# ML estimates

Calculations on bilayer Bi4Te3S3 with ML-r2SCAN+rVV10 (remark: this method failed a lab check) yield a reversible work of separation per unit interface area of 0.28 J/m2.
With ML-PBEsol, we obtain for BaCu (P6_3/mmc, hexagonal) a room-temperature resistivity of 32 micro-ohm cm.